## Hf4Ta2AlC5 in P-62m, Hf and C on each other's sites, charge: 0
ML-r2SCAN meta-GGA results
energy to exchange two nearby atoms: 8.7 eV

## ScV₄N₅ in P6̄2c
ML-r2SCAN, quasi-harmonic to first order results
mean linear thermal expansion at 300 K by r2SCAN: 6 10⁻⁶/K